Estimates from a network trained on simulations

With ML-r2SCAN with HSE06 band edges, we obtain for Cl on O's site in SrCa(CO3)2 (Pmc21) (in the growth that favours it most) (remark: further charges may be stable) a formation energy ΔE_f with the Fermi level at the center of the bandgap of 3.2 eV.